Properties predicted by machine learning for possibly hypothetical materials (not calculations).

Compound; Symmetry; System; Method; Remark; Result
HfRu4Os2Al2Si7; P-1, no. 2; -; ML-r2SCAN meta-GGA; -; formation energy -0.67 eV/atom
Ti2In5 in contact with Ge(001); -; -; ML-r2SCAN with HSE06 band edges; this method failed a lab check; electron barrier 0.53 eV
LiSr3NbO6; R-3c, no. 167; -; ML-r2SCAN meta-GGA; -; static dielectric constant 25.3
TaGe2 in contact with H-terminated diamond(001); -; -; ML-r2SCAN with HSE06 band edges; this method failed a lab check; electron barrier 4.91 eV
Al7IrW12O48; P1; -; ML-HSE06 hybrid DFT; -; estimated band gap 3.48 eV
Ta4Sc5Rh; P4/mmm, no. 123; -; ML-r2SCAN meta-GGA; -; bulk modulus 106 GPa
a-Hf–Sc–O (24.3 at.% Hf, 10.9 at.% Sc and 64.9 at.% O); -; -; ML-r2SCAN meta-GGA; a learned potential made the glass; static dielectric constant 19.7
ScRh3 in contact with O-terminated diamond(001); -; -; ML-r2SCAN with HSE06 band edges; this method failed a lab check; electron barrier 3.61 eV
In0.875Ga0.125As/In0.125Al0.875As0.4375Sb0.5625 on InP(110); -; -; ML-HSE06 with spin–orbit coupling; this method failed a lab check; electron barrier from the first layer into the second 0.92 eV
MgIrF6·2H2O; P21/c; -; ML-r2SCAN meta-GGA; -; hole mass 14.5 m_e
PtS2Cl8; P21/c; -; ML-r2SCAN+rVV10; -; estimated band gap 1.98 eV
Sc2MgPd; P-3m1; -; ML-r2SCAN meta-GGA; -; bulk modulus 70 GPa
PbCuF6; R-3m, no. 166; -; ML-r2SCAN meta-GGA; -; electron effective mass 0.88 m_e
Sr3Mn3Si5As4; Cmc21, no. 36; -; ML-r2SCAN meta-GGA; -; estimated band gap 0.00 eV
amorphous Si70B22H8 at 2.165 g/cm³; -; -; ML-r2SCAN+rVV10; a learned potential made the glass; Young's modulus 109 GPa
Si1−xGex (x = 0.0625)/Ge heterojunction, strained to Si0.15625Ge0.84375 (001); -; -; ML-HSE06 with spin–orbit coupling; this method failed a lab check; hole barrier from the first layer into the second -0.56 eV
CaF2; Pnma; interstitial F; ML-HSE06 hybrid DFT; further charges may be stable; transition level above valence band (+1/0) 0.89 eV
HgCdTe2(100) [P-4m2] [zincblende (110)]/YScO3(001) [Pnma] interface; -; -; ML-r2SCAN+rVV10 with HSE06 band edges; -; valence offset (film less substrate) 1.98 eV
Cd(SbO)2(PaO4)2; Fdd2, no. 43; V_Cd migration, ion charge: 2, path: the easiest; ML-r2SCAN+U on a learned potential's paths; -; migration barrier 2.46 eV
Cs3Ga2AlTe6; I4/mcm; -; ML-r2SCAN+rVV10; -; formation energy -0.90 eV/atom
Nb3In on CdSe(0001); -; -; ML-r2SCAN with HSE06 band edges; this method failed a lab check; electron barrier -0.38 eV
1L-MoSSe (S side down)/Sb(0001) interface; -; -; ML-r2SCAN+rVV10 with HSE06 band edges; this method failed a lab check; electron barrier 0.13 eV
BiYO3/SrxPb1−xZrO3 (x = 0.5) heterojunction, strained to Sr0.5Pb0.5HfO3 (001); -; -; an ML model of a dielectric-dependent hybrid with spin–orbit coupling; this method failed a lab check; hole barrier from the first layer into the second 0.15 eV
amorphous NiHf alloy (atomic ratio Ni:Hf = 81:19); -; -; ML-r2SCAN meta-GGA; "a learned potential made the glass; the modulus is about 15% above a fully relaxed glass's"; Young's modulus 125 GPa